Crystal  Symmetry  System  Theory  Remark  Result
a-Mg₃₀Zn₁₀.₂Ta₃.₂Ti₂.₈O₅₃.₈  -  -  ML-r2SCAN+rVV10  a learned potential made the glass  density 4.3 g/cm³
Zr2TeCl2  P63/mmc  -  ML-rev-vdW-DF2  -  estimated band gap 0.0 eV
magnesium bromide (MgBr₂)  P4₂/mnm, No. 136  (100) surface  ML-r²SCAN  -  surface energy 0.2 J/m2
Zr₂TiGeO₈  I4̄, No. 82  (103) surface, from the bulk band edges  ML-HSE06  -  ionization energy 8.4 eV